{"formula": "SnTm4Sb2Se", "sg": "I-42m", "xc": "ML-r²SCAN+rVV10", "Debye temp. (from avg. phonon frequency) [K]": 219}
{"formula": "intermetallic Sc4Co3Ga", "sg": "P4/mmm", "xc": "ML-DFT (r2SCAN)", "Fermi-level spin polarization [%]": 32}